Machine-learning estimates, not calculations

Calculations on Ga_Al-As_N in wurtzite AlN (P6₃mc, No. 186) with ML-hybrid DFT (HSE06) yield a pairing energy for As_N⁺¹ + Ga_Al⁰ → (As_N–Ga_Al)⁺¹ (positive means attraction) of 0.19 eV.
Calculations on Te_O-Re_In in c-In₂O₃ with ML-predicted hybrid DFT (HSE06) yield a pairing energy for Re_In⁺⁴ + Te_O⁰ → (Re_In–Te_O)⁺⁴ (positive means attraction) of 0.22 eV.
Calculations on K on Ga's site next to interstitial Li in zinc-blende GaAs (F-43m) with surrogate hybrid DFT (HSE06) yield a pairing energy for neutral defects (positive means attraction) of 1.55 eV.
With surrogate hybrid DFT (HSE06), we obtain for Cuᵢ-Cᵢ in alpha-quartz SiO₂ (P3₂21, No. 154) a pairing energy for neutral defects (positive means attraction) of 3.89 eV.
Calculations on Fe on Hf's site next to Zr on Hf's site in monoclinic HfO2 (P21/c) with ML-estimated hybrid DFT (HSE06) yield a pairing energy for neutral defects (positive means attraction) of 0.03 eV.
Calculations on Cᵢ-Sr_Ga in wurtzite GaN (P6₃mc, No. 186) with surrogate hybrid DFT (HSE06) yield a pairing energy for Sr_Ga⁻¹ + Cᵢ⁺² → (Sr_Ga–Cᵢ)⁺¹ (positive means attraction) of 1.59 eV.
With estimated hybrid DFT (HSE06), we obtain for Zn_C-Al_C in cubic diamond (C) a pairing energy for EF at the VBM (positive means attraction) of 3.97 eV.
With ML-estimated hybrid DFT (HSE06), we obtain for Se_S-C_S in 2H-WS₂ a pairing energy for C_S⁻² + Se_S⁰ → (C_S–Se_S)⁻² (positive means attraction) of 0.05 eV.